Estimates from a network trained on simulations for materials that may not exist.

[ML-r²SCAN] Al₂Au₂CuSc₂V (C2/m, No. 12): permittivity at 633 nm (ε1) = 1.8
[ML-r2SCAN+rVV10] Ag₃Mg₂PaSe₆ (P1, No. 1): formation energy with spin-orbit coupling = -0.96 eV/atom
[ML-r2SCAN+rVV10] SSi (R3m, No. 160): hole mass (along c) = 0.68 m_e
[ML-r²SCAN] Ir₃Pb₂Sn (P3̄m1, No. 164): reflectance (633 nm) = 55.8 %
[ML-r2SCAN with HSE06 band edges] KPt₂S₃ (R3̄m, No. 166), As_S center, Δμ at the growth limit of lowest defect ΔH_f (remark: further charges may be stable): formation energy with Fermi level at valence band top (charge -1) = 2.14 eV
[ML-r²SCAN] Be₂Pt₂Y (I4/mmm, No. 139): states at Fermi level with spin-orbit coupling = 0.411 per eV per atom
[ML-HSE] Li₂O₈RaW₂ (P1̄, No. 2): reflectance below the gap = 0.077
[ML-r2SCAN+rVV10] AuIn₇K₂Rb₂ (P1̄, No. 2): net moment = 0.000 μB/atom
[ML-r2SCAN+rVV10] Hf2In5N2 (I4/mmm): cohesive energy = 4.68 eV/atom
[ML-r²SCAN] Ba₂LaNbO₆ (I4/m, No. 87), temp. 300 K: lattice thermal conductivity = 1.25 W/(m K)
[ML-r2SCAN+U and HSE06] F₆InLiV (P312, No. 149): largest shear thickness coupling k2 = 0.5 %
[ML-r²SCAN] B₂Ga₂O₁₀Ra₂Ti (Pmmm, No. 47): distance to the next conduction band = 0.03 eV